crystal; symmetry; functional; daylight through a 10 nm film [%]
triclinic Y10ZrAg3Ir4Pd3; P1, triclinic; ML-DFT-r2SCAN; 35